Surrogate-model predictions

* monoclinic HfO2, Sn atom occupying a Hf site beside Be substituting for Hf: surrogate HSE06 binding energy (positive if they attract) (Be_Hf(+2) + Sn_Hf(0) → Be_Hf–Sn_Hf(+2)) 0.38 eV
* alpha-Al2O3 [R-3c], yttrium replacing an aluminum atom beside scandium on the aluminum site: ML-predicted HSE06 binding energy for E_F pinned at the conduction band's bottom 0.82 eV
* HfZrO4 [Pc], nearest-neighbor pair of an extra, interstitial O atom and Y substituting for Hf, an ordered alloy: ML-estimated HSE06 Fermi-level-dependent binding energy at the conduction band's bottom 0.11 eV
* 4H-SiC, Be replacing a Si atom next to In substituting for C: ML-predicted HSE06 reaction energy gain for Be_Si(0) + In_C(+2) + h⁺ → Be_Si–In_C(+3) 3.42 eV